Source of all values: a machine-learned model estimating the named method's output, not calculations or measurements. Some random noise has been added.

Within estimated r²SCAN, the bulk-to-interface segregation energy for the Zr interstitial in the interfacial region of Sn (white tin)/Ge(111) (remark: an idealized interface) comes to -1.7 eV.
Estimated r²SCAN puts the best-site segregation energy (interface minus semiconductor interior) for Ru at an interstitial site sitting between the Al film and the Si(110) surface (remark: an idealized interface) at about -3.7 eV.
The estimated HSE06 number for the Eb (neutral defects, isolated defects minus complex) of a nearest-neighbor Mn_{B}–Znᵢ pair in h-boron nitride is about 3.4 eV.
The interface segregation energy (referenced to the dopant inside the semiconductor, negative if the best interface site attracts it) for the Mo_i defect at the plane of contact between TaV$_2$ (relaxed from COD 1527465) and Si(110) (remark: an idealized interface), according to estimated r²SCAN, is -3.9 eV.
